# Properties predicted by machine learning for known or invented materials (not calculations)

Calculations on an Ir₃Ru gate on a-ZrO₂, with 7 interfacial O atoms per nm² with ML-DFT (r2SCAN) (remark: a learned potential made the glass) yield an unrelaxed work of separation of 2.00 J/m2.

Calculations on a Mo₃V gate on a-HfO₂, with 4.5 interfacial O atoms per nm² with ML-DFT (r2SCAN) (remark: a learned potential made the glass) yield an unrelaxed work of separation of 3.05 J/m2.

Calculations on crystalline V3Al on amorphous HfSiO4 with ML-DFT (r2SCAN) (remark: a learned potential made the glass) yield an unrelaxed work of separation of 2.23 J/m2.

Calculations on a Fe₃La gate on a-HfO₂, with 2 interfacial O atoms per nm² with ML-DFT (r2SCAN) (remark: a learned potential made the glass) yield an unrelaxed work of separation of 2.84 J/m2.